Machine-learning estimates, not calculations

surrogate r2SCAN+rVV10 gives Fd-3m Bi2Ir2O7(111) on P63mc CdSe(10-10) (remark: this method failed a lab check: work of separation) a work of interfacial separation of 0.79 J/m^2. surrogate r2SCAN+rVV10 gives SiO2(100) [P41212] on tetragonal SnO2(110) a work of interfacial separation of 2.94 J/m^2. surrogate r2SCAN+rVV10 predicts that hexagonal AlB2(0001) on orthorhombic K2PtS2(001) (remark: this method failed a lab check: work of separation) has a work of interfacial separation of 0.49 J/m^2. surrogate r2SCAN+rVV10 gives P4/nmm InBi(001) on P4/mmm K2PtCl4(001) (remark: this method failed a lab check: work of separation) a work of interfacial separation of 0.26 J/m^2. surrogate r2SCAN+rVV10 gives cubic Cu3Au(111) on trigonal PtS2(0001) (remark: this method failed a lab check: work of separation) a work of interfacial separation of 1.24 J/m^2. surrogate r2SCAN+rVV10 gives fcc Rh(110) on bcc W(100) a work of interfacial separation of 5.94 J/m^2. surrogate r2SCAN+rVV10 predicts that tetragonal HgCdTe2(100) [zincblende (110)] on half-Heusler HoNiSb(110) has a work of interfacial separation of 1.54 J/m^2. surrogate r2SCAN+rVV10 predicts that Fd-3m Si(110) on I4/mmm Ba2SnO4(001) has a work of interfacial separation of 1.12 J/m^2. surrogate r2SCAN+rVV10 predicts that the Pb-terminated tetragonal perovskite-structured PbTiO3(100)/CoAl(110) interface (remark: this method failed a lab check: a work of adhesion's change between two substrates) has a work of separation (WoS) of 1.32 J/m^2. surrogate r2SCAN+rVV10 predicts that hexagonal SrIn2P2(0001) on InSe(0001) [P63/mmc] has a work of interfacial separation of 0.71 J/m^2. surrogate r2SCAN+rVV10 gives I4/mmm Gd2BiO2(001) on R-3m LiPb(11-20) a work of interfacial separation of 1.32 J/m^2. surrogate r2SCAN+rVV10 predicts that β-ZrMo2O8(001) on double perovskite Ca3WO6(10-1) has a work of interfacial separation of 1.46 J/m^2. surrogate r2SCAN+rVV10 gives P-3m1 Er2O2Se(0001) on P-4m2 CdZnTe2(001) [zincblende (100)] a work of interfacial separation of 0.42 J/m^2. surrogate r2SCAN+rVV10 predicts that orthorhombic SrHfO3(010) on tetragonal ZnGa2Te4(001) has a work of interfacial separation of 1.18 J/m^2. surrogate r2SCAN+rVV10 predicts that trigonal ThCu2P2(10-11) on chalcopyrite AgInTe2(110) has a work of interfacial separation of 0.65 J/m^2. surrogate r2SCAN+rVV10 predicts that cubic SnTe(110) on perovskite YScO3(100) has a work of interfacial separation of 0.66 J/m^2.